HfRhCuSn [F-43m] was studied in ML-r2SCAN, where its bulk modulus B equals 167 GPa.